{"compound": "arsenic(01-12)/ML hafnium disulfide", "method": "ML-r2SCAN+rVV10", "unrelaxed work of adhesion [J m-2]": 0.34}
{"compound": "monolayer SnO on Nb(110)", "method": "ML-r2SCAN+rVV10", "unrelaxed work of adhesion [J m-2]": 1.57}
{"compound": "monolayer WSSe (S side down) on NiTe2", "method": "ML-r2SCAN+rVV10", "unrelaxed work of adhesion [J m-2]": 0.29}
{"compound": "monolayer HfS2 on NiAl(110)", "method": "ML-r2SCAN+rVV10", "unrelaxed work of adhesion [J m-2]": 0.57}